Properties predicted by machine learning for possibly hypothetical materials (not simulated directly).

Task: estimate the ML-r²SCAN result for cubic Ni2PdSe4 (Fd-3m, cubic).
Answer: VLT (10 nm film) 29.1 %

Task: estimate the ML-r²SCAN result for Ra8Hg4Sn3Bi (Imm2).
Answer: density of states at the Fermi energy 0.442 per eV per atom

Q: What does ML-r²SCAN give for orthorhombic Ca3Zn3Ga2 (Cmcm, orthorhombic)?
A: The worst-axis ρ_0λ is 32.1 ×10⁻¹⁶ Ω m².

Q: What does ML-r²SCAN give for tetragonal Mg3Zr4N7 (I4/mmm, tetragonal)?
A: The worst-axis ρ_0λ is 61 ×10⁻¹⁶ Ω m².

Task: estimate the ML-r²SCAN+U result for orthorhombic AgVF3 (Aea2, orthorhombic).
Answer: E(VB) − E(VB−1) in the spin channel of the valence-band maximum 0.022 eV

Q: What does ML-r²SCAN give for BaLa6Ca (C2/m)?
A: The shear sound velocity is 1.53 km/s.

Q: What does ML-r²SCAN give for orthorhombic Sr2Mn3B7 (Pcca, orthorhombic)?
A: The Im ε_inter at ħω = 5 eV is 6.71.

Task: estimate the ML-r²SCAN+rVV10 result for HfSbS2 (R-3m).
Answer: density of states at the Fermi energy 0.395 per eV per atom

Task: estimate the ML-r²SCAN+SOC result for trigonal BaYNaI6 (P-31c, trigonal).
Answer: conduction-band spin-splitting coefficient α 0.0000 eV Å

Q: What does ML-HSE06+D3 give for monoclinic BeSn7S8O8 (Cm, monoclinic)?
A: The V/N is 18.2 A^3/atom.

Task: estimate the ML-r²SCAN+U result for triclinic MnNbZnNiO6 (P1, triclinic).
Answer: m_h* (DOS) 4.7 m₀

Q: What does ML-r²SCAN give for Ir3SnC (Pm-3m)?
A: The spin polarization at the Fermi level is 10 %.

Task: estimate the ML-r²SCAN+rVV10 result for cubic CaSe (100) covered by tetragonal MoO2 (100).
Answer: shortest nearest-neighbor distance across the interface 2.36 Å

Task: estimate the ML-r²SCAN result for cubic Be9O6N2 (I4132, cubic).
Answer: V/N 7.56 A^3/atom

Task: estimate the ML-r²SCAN result for orthorhombic Sc12B3PC12 (Cmcm, orthorhombic).
Answer: lowest plasmon energy ħω_pl 15.0 eV

Q: What does ML-r²SCAN with HSE06 band edges give for a thulium-for-sodium substitution (Tm_Na) in tetragonal BaSrNa2Te2F2 (P4mm, tetragonal) (in the growth that favours it most) (remark: further charges may be stable)?
A: The formation energy at the VBM for charge state +2 is -2.59 eV.

Task: estimate the ML-r²SCAN result for monoclinic Cs2RbAg (P21/m, monoclinic).
Answer: longitudinal speed of sound 2.07 km/s

Q: What does ML-r²SCAN give for HoNiSb2 (P4/nmm)?
A: The density of states at the Fermi energy is 0.549 per eV per atom.

Task: estimate the ML-r²SCAN result for tetragonal Y2IrGeC (P4/mmm, tetragonal).
Answer: resistivity–mean free path product along the best axis 9.7 ×10⁻¹⁶ Ω m²

Task: estimate the ML-HSE result for RbV3S2O6 (C2).
Answer: optical anisotropy Δn 0.526

Task: estimate the ML-r²SCAN+U result for Fe2ScRuO8 (P213) (at 300 K).
Answer: specific-heat-weighted anharmonic phonon linewidth in percent of frequency 2.60

Q: What does ML-r²SCAN+rVV10 give for BiInSe2 (R3m)?
A: The c-axis hole mass m_h,c is 0.233 m₀.

Task: estimate the ML-r²SCAN result for monoclinic Lu6BiAs2Se3 (C2/m, monoclinic).
Answer: Im ε_inter at ħω = 5 eV 8.8

Q: What does ML-r²SCAN give for orthorhombic BaSrPd2 (Pmc21, orthorhombic)?
A: The density of states at the Fermi energy is 0.157 per eV per atom.

Task: estimate the ML-r²SCAN shifted to the HSE06 gap result for monoclinic Ca2ScSbS6 (P21/c, monoclinic).
Answer: maximum theoretical PV efficiency for a 0.5-micrometer-thick absorber (direct absorption only) 21.4 %

Task: estimate the ML-r²SCAN result for hexagonal Y2Pd12P7 (P-6, hexagonal).
Answer: A^U 0.109

Q: What does ML-r²SCAN+rVV10 give for trigonal Sr3Pd4Bi2As2 (P-3m1, trigonal)?
A: The reflectance at 650 nm is 47.7 %.

Task: estimate the ML-r²SCAN+U result for monoclinic MnFe3(SO4)4 (Pm, monoclinic).
Answer: energy of the next same-spin conduction band above the lowest conduction band 0.06 eV

Task: estimate the ML-r²SCAN result for Co3IrN12 (R-3).
Answer: density of states at the Fermi energy 0.218 per eV per atom

Task: estimate the ML-r²SCAN+U result for BaCuFeO3 (Cmce).
Answer: maximum integrated spin magnetization within an atomic sphere 3.74 μ_B

Q: What does ML-r²SCAN give for RbZn2(BO3)F2 (R32)?
A: The ω_LO,max is 1338 cm-1.

Task: estimate the ML-r²SCAN+rVV10 result for rhombohedral CsTaF6 (R-3, rhombohedral).
Answer: Young modulus 18.1 GPa